1. Ba2Ca4IrPt3 (space group P-4m2, No. 115): ML-r2SCAN meta-GGA imaginary dielectric function ε2 (interband only) at 0.5 eV 31
2. InNi8Pt14Si42Zn2 (space group P4mm, No. 99): ML-r2SCAN meta-GGA imaginary dielectric function ε2 (interband only) at 0.5 eV 59
3. Be2Pd4Y3 (space group Cmmm, No. 65): ML-r2SCAN meta-GGA imaginary dielectric function ε2 (interband only) at 0.5 eV 80
4. As2CaLaRh2 (space group Imm2, No. 44): ML-r2SCAN meta-GGA imaginary dielectric function ε2 (interband only) at 0.5 eV 37
5. Al2S5SbY4 (space group C2/m, No. 12): ML-r2SCAN meta-GGA imaginary dielectric function ε2 (interband only) at 0.5 eV 13
6. CaIr10Y (space group Pmmm, No. 47): ML-r2SCAN meta-GGA imaginary dielectric function ε2 (interband only) at 0.5 eV 137
7. Au3Ca3Co4Ni2 (space group I4mm, No. 107): ML-r2SCAN meta-GGA imaginary dielectric function ε2 (interband only) at 0.5 eV 59
8. Y3Pd12Si (space group P4/mmm): ML-r2SCAN meta-GGA imaginary dielectric function ε2 (interband only) at 0.5 eV 36
9. PtS4Sr8 (space group R-3m, No. 166): ML-r²SCAN+rVV10 imaginary dielectric function ε2 (interband only) at 0.5 eV 22
10. PuRuB4 (space group Pbam): ML-r2SCAN meta-GGA imaginary dielectric function ε2 (interband only) at 0.5 eV 40
11. SrMg5Ir2 (space group Immm): ML-r2SCAN meta-GGA imaginary dielectric function ε2 (interband only) at 0.5 eV 51
12. La16MnSi13Ru3Pt3 (space group P-4m2): ML-r2SCAN meta-GGA imaginary dielectric function ε2 (interband only) at 0.5 eV 42
13. Sc6TaY (space group P4/mmm, No. 123): ML-r2SCAN meta-GGA imaginary dielectric function ε2 (interband only) at 0.5 eV 57
14. Co4Zr4Al3 (space group C2): ML-r2SCAN meta-GGA imaginary dielectric function ε2 (interband only) at 0.5 eV 63
15. Fe3GeMnTa (space group P6_3mc, No. 186): ML-r2SCAN meta-GGA imaginary dielectric function ε2 (interband only) at 0.5 eV 71
16. MgSi2Tb2 (space group P4/mbm, No. 127): ML-r2SCAN meta-GGA imaginary dielectric function ε2 (interband only) at 0.5 eV 18
17. Ag2BaIn10 (space group Fmmm, No. 69): ML-r2SCAN meta-GGA imaginary dielectric function ε2 (interband only) at 0.5 eV 151
18. Mg6Sr2Zn3 (space group P-62m, No. 189): ML-r2SCAN meta-GGA imaginary dielectric function ε2 (interband only) at 0.5 eV 108
19. Hf15Mg9MoTaZr4 (space group R-3, No. 148): ML-r2SCAN meta-GGA imaginary dielectric function ε2 (interband only) at 0.5 eV 84
20. AgTi12Zn3 (space group P4/mmm, No. 123): ML-r2SCAN meta-GGA imaginary dielectric function ε2 (interband only) at 0.5 eV 80
21. Ag4CuGa4 (space group I4/mmm, No. 139): ML-r2SCAN meta-GGA imaginary dielectric function ε2 (interband only) at 0.5 eV 103
22. AgRuY4 (space group C2/c, No. 15): ML-r2SCAN meta-GGA imaginary dielectric function ε2 (interband only) at 0.5 eV 69
23. Co12GaMg6Ni3Zn5 (space group I4/mmm, No. 139): ML-r2SCAN meta-GGA imaginary dielectric function ε2 (interband only) at 0.5 eV 71
24. SbSr2Te (space group Cmcm, No. 63): ML-r²SCAN+rVV10 imaginary dielectric function ε2 (interband only) at 0.5 eV 1.0
25. CuGd2PtY2 (space group P6/mmm, No. 191): ML-r²SCAN+rVV10 imaginary dielectric function ε2 (interband only) at 0.5 eV 61
26. In2SbP (space group P63/mmc): ML-r2SCAN meta-GGA imaginary dielectric function ε2 (interband only) at 0.5 eV 2.3
27. AlIn3La3Sc2 (space group P-62m, No. 189): ML-r2SCAN meta-GGA imaginary dielectric function ε2 (interband only) at 0.5 eV 49
28. GaPaSe2Y4 (space group P2/m, No. 10): ML-r²SCAN+rVV10 imaginary dielectric function ε2 (interband only) at 0.5 eV 38
29. NbRh2Te6 (space group C2/m, No. 12): ML-r²SCAN+rVV10 imaginary dielectric function ε2 (interband only) at 0.5 eV 34
30. Ir2Mg3Ru3 (space group Pmmm, No. 47): ML-r2SCAN meta-GGA imaginary dielectric function ε2 (interband only) at 0.5 eV 86
31. Ba2Ge4Li2OsSn6 (space group Fmmm, No. 69): ML-r2SCAN meta-GGA imaginary dielectric function ε2 (interband only) at 0.5 eV 42
32. Zr3Zn9Sb4As2 (space group P-62m): ML-r2SCAN meta-GGA imaginary dielectric function ε2 (interband only) at 0.5 eV 29